Surrogate-model predictions for materials that may not exist (not calculations):

Calculations on amorphous MgSiTiON (19.1 at.% Mg, 17.8 at.% Si, 6.5 at.% Ti, 34.5 at.% O and 22.1 at.% N) with an ML model of a learned potential yield a density of 3.02 g/cm3.
Calculations on the Er4Mg3Si2(001) surface in No. 10 with an ML model of the study of adsorption in HSE06+D4 (starting from r2SCAN's structures) yield an E_ads of OH (HSE06+D4) of -2.46 eV.
With ML-r2SCAN, we obtain for Ca3SrSb2N6 in No. 164 a hole mass of 1.08 m_e.
With ML-r2SCAN, we obtain for the Zr8Ti16As10P5(311) surface in No. 12 a surface energy γ of 1.64 J m-2.
With ML-r2SCAN, we obtain for largely disordered Co3Ni on an a-HfSiO4 substrate (remark: a learned potential made the glass; this method failed a lab check) an effective work function of 4.61 eV.
Calculations on the AuZn/4H-SiC(000-1) contact with ML-r2SCAN with HSE06 band edges (remark: this method failed a lab check) yield an n-type SBH of 2.59 eV.
Calculations on crystalline Ru3PtC4 on an a-SiO2 substrate with ML-r2SCAN (remark: a learned potential made the glass) yield an unrelaxed W_sep of 0.55 J m-2.
Calculations on a-Hf2Y2O7/4H-SiC with ML-r2SCAN with hybrid band edges (remark: a learned potential made the glass; this method failed a lab check) yield a conduction band offset (Hf2Y2O7 relative to 4H-SiC) of 0.49 eV.
Calculations on Rh2Bi2Ga in No. 71 with ML-r2SCAN yield a compression modulus of 90 GPa.
Calculations on Ti2AlC(0001) [P63/mmc] on KTaO3(100) [Pm-3m] with ML-r2SCAN+rVV10 (remark: this method failed a lab check) yield an ideal work of separation of 1.39 J m-2.
With ML-r2SCAN with HSE06 band edges, we obtain for fluorine incorporated on the oxygen sublattice in BaNb2O6 (barium metaniobate) in No. 55 (in the growth that favours it most) (remark: further charges may be stable) a midgap formation energy of -1.04 eV.
Calculations on KNa2Mn3Ge6O18 in No. 166 with ML-r2SCAN+U yield a m_e* of 3.0 m_e.